YSi(001) [Cmcm] on a Cu2O(110) [Pn-3m] substrate, fit 2
functional: ML-r2SCAN+rVV10
remark: this method failed a lab check
work per unit area to separate the interface into two free surfaces: 2.74 J/m^2

Ba2ZrO4(001) [I4/mmm] on a CuAlS2(110) [I-42d] substrate
functional: ML-r2SCAN+rVV10
remark: this method failed a lab check
work per unit area to separate the interface into two free surfaces: 0.89 J/m^2

Sm(0001) [P63/mmc] on a MgO(100) [Fm-3m] substrate
functional: ML-r2SCAN+rVV10
remark: this method failed a lab check
work per unit area to separate the interface into two free surfaces: 0.85 J/m^2

IrP3(100) [Im-3] on a PrN(100) [Fm-3m] substrate
functional: ML-r2SCAN+rVV10
remark: this method failed a lab check
work per unit area to separate the interface into two free surfaces: 1.58 J/m^2

Rb2ZnCl4(001) [Pnma] on a CuGaTe2(110) [I-42d] substrate
functional: ML-r2SCAN+rVV10
remark: this method failed a lab check
work per unit area to separate the interface into two free surfaces: 0.21 J/m^2

AlSb(110) [F-43m] on a ZnAl2Se4(001) [I-4] substrate, fit 4
functional: ML-r2SCAN+rVV10
remark: this method failed a lab check
work per unit area to separate the interface into two free surfaces: 0.58 J/m^2

Im-3 IrP3(100) on P-3m1 Ta2C(01-11), fit 2
functional: ML-r2SCAN+rVV10
remark: this method failed a lab check
work per unit area to separate the interface into two free surfaces: 3.02 J/m^2

RbF(100) [Fm-3m] on a TlBiS2(0001) [R-3m] substrate
functional: ML-r2SCAN+rVV10
remark: this method failed a lab check
work per unit area to separate the interface into two free surfaces: 0.20 J/m^2

ZnTe(110) [F-43m] on a ZnS(10-10) [P63mc] [4H polytype] substrate
functional: ML-r2SCAN+rVV10
remark: this method failed a lab check
work per unit area to separate the interface into two free surfaces: 0.37 J/m^2

Fd-3m ScNi2(100) on P-4m2 AlInP2(112) [zincblende (110)]
functional: ML-r2SCAN+rVV10
remark: this method failed a lab check
work per unit area to separate the interface into two free surfaces: 2.65 J/m^2

F-43m ZnTe(110) on Pnnm PtO2(010)
functional: ML-r2SCAN+rVV10
remark: this method failed a lab check
work per unit area to separate the interface into two free surfaces: 1.52 J/m^2

ZrRh3(110) [Pm-3m] on a LaN(100) [Fm-3m] substrate
functional: ML-r2SCAN+rVV10
remark: this method failed a lab check
work per unit area to separate the interface into two free surfaces: 2.70 J/m^2

GeTe(11-20) [R3m] on a CsF(100) [Fm-3m] substrate
functional: ML-r2SCAN+rVV10
remark: this method failed a lab check
work per unit area to separate the interface into two free surfaces: 0.18 J/m^2

Co2FeSi(110) [Fm-3m] on a VNi3(101) [I4/mmm] substrate
functional: ML-r2SCAN+rVV10
remark: this method failed a lab check
work per unit area to separate the interface into two free surfaces: 4.88 J/m^2

WSe2(0001) [P63/mmc] on a BaTiO3(110) [P4mm] substrate
functional: ML-r2SCAN+rVV10
remark: this method failed a lab check
work per unit area to separate the interface into two free surfaces: 0.33 J/m^2

RuAs2(010) [Pnnm] on a HfS2(0001) [P-3m1] substrate
functional: ML-r2SCAN+rVV10
remark: this method failed a lab check
work per unit area to separate the interface into two free surfaces: 0.29 J/m^2

BaO(100) [Fm-3m] on a MgGeN2(010) [Pna21] substrate
functional: ML-r2SCAN+rVV10
remark: this method failed a lab check
work per unit area to separate the interface into two free surfaces: 1.58 J/m^2

CuAl2(211) [I4/mcm] on a ZnS(110) [F-43m] substrate, fit 2
functional: ML-r2SCAN+rVV10
remark: this method failed a lab check
work per unit area to separate the interface into two free surfaces: 0.87 J/m^2

MoP2(111) [Cmc21] on a Ga3PO7(11-20) [R3m] substrate
functional: ML-r2SCAN+rVV10
remark: this method failed a lab check
work per unit area to separate the interface into two free surfaces: 1.86 J/m^2

I4/mmm OsAl2(001) on P-4m2 HgZnTe2(001) [zincblende (100)]
functional: ML-r2SCAN+rVV10
remark: this method failed a lab check
work per unit area to separate the interface into two free surfaces: 1.31 J/m^2

R-3m RbYS2(0001) on Pnma SrCaGe(100), fit 3
functional: ML-r2SCAN+rVV10
remark: this method failed a lab check
work per unit area to separate the interface into two free surfaces: 0.74 J/m^2

SrSn(001) [Cmcm] on an AgSbF6(100) [Ia-3] substrate, fit 2
functional: ML-r2SCAN+rVV10
remark: this method failed a lab check
work per unit area to separate the interface into two free surfaces: 2.07 J/m^2

TaB2(0001) [P6/mmm] on a GaN(0001)A [P63mc] substrate, fit 2
functional: ML-r2SCAN+rVV10
remark: this method failed a lab check
work per unit area to separate the interface into two free surfaces: 4.68 J/m^2

Ia-3 Y2O3(110) on I-42d CuGaTe2(110)
functional: ML-r2SCAN+rVV10
remark: this method failed a lab check
work per unit area to separate the interface into two free surfaces: 0.82 J/m^2